Rough figures, taken from calculations and perturbed at random

gallium nitride, (S_N + V_Ga) complex
functional: approximate DFT-HSE06
remark: S_N–v_Ga can rearrange into a lower defect
charge-state transition level (0/-) referenced to the VBM: 1.45 eV

sinoite (disilicon dinitride oxide), (C_N + O_N) complex
functional: approximate DFT-HSE06
remark: C_N–O_N(0) has rearranged away from the named sites
charge-state transition level (+/0) referenced to the VBM: 1.52 eV

corundum (alumina), (C_O + Hf_Al) complex
functional: approximate DFT-HSE06
remark: C_O–Hf_Al(-3) has rearranged away from the named sites; the host may rearrange around C_O–Hf_Al(-3)
charge-state transition level (-/3-) referenced to the VBM: 7.92 eV

fluorite calcium fluoride, (La_Ca + V_Ca) complex
functional: approximate DFT-HSE06
remark: at or just beyond a band edge in HSE06
charge-state transition level (-/2-) referenced to the VBM: 9.52 eV

monoclinic ZrO2 (P21/c), F on O's site next to a vacancy of O
functional: approximate DFT-HSE06
charge-state transition level (+/0) referenced to the VBM: 5.28 eV

germanium, (C_Ge + V_Ge) complex
functional: approximate DFT-HSE06
charge-state transition level (-/2-) referenced to the VBM: 0.05 eV

indium phosphide, (S_P + V_P) complex
functional: approximate DFT-HSE06
remark: the host may rearrange around S_P–v_P(0)
charge-state transition level (2+/0) referenced to the VBM: 1.04 eV

zinc oxide, Cu_Zn
functional: approximate DFT-HSE06
charge-state transition level (+/0) referenced to the VBM: 0.23 eV

boron nitride (F4̄3m), (V_B + V_N) complex
functional: approximate DFT-HSE06
charge-state transition level (-/2-) referenced to the VBM: 2.76 eV

2H-tungsten diselenide (P6₃/mmc), (N_Se + O_Se) complex
functional: approximate DFT-HSE06
remark: N_Se–O_Se(+1) has its parts in two layers; at or just beyond a band edge in HSE06
charge-state transition level (+/0) referenced to the VBM: -0.34 eV

4H-silicon carbide, (Mg_Si + Ti_Si) complex
functional: approximate DFT-HSE06
charge-state transition level (0/-) referenced to the VBM: 0.33 eV

HfO2 (Pca21), Ta on Hf's site next to Y on Hf's site
functional: approximate DFT-HSE06
remark: some electrons of Ta_Hf–Y_Hf(-4) may be the host's own; some electrons of Ta_Hf–Y_Hf(-5) may be the host's own; Ta_Hf–Y_Hf(-5) may not be converged
charge-state transition level (4-/5-) referenced to the VBM: 5.37 eV

cubic indium oxide, N_O
functional: approximate DFT-HSE06
charge-state transition level (0/-) referenced to the VBM: 2.47 eV

carbon (Fd3̄m), (Al_C + Cᵢ) complex
functional: approximate DFT-HSE06
remark: Al_C–C_i(+2) has rearranged away from the named sites
charge-state transition level (2+/0) referenced to the VBM: 1.18 eV

cubic yttrium oxide (Ia3̄), (Al_Y + Si_Y) complex
functional: approximate DFT-HSE06
remark: the host may rearrange around Al_Y–Si_Y(+3)
charge-state transition level (3+/2+) referenced to the VBM: 0.29 eV

hafnon (hafnium silicate), (Ti_Hf + Y_Hf) complex
functional: approximate DFT-HSE06
charge-state transition level (2-/3-) referenced to the VBM: 6.56 eV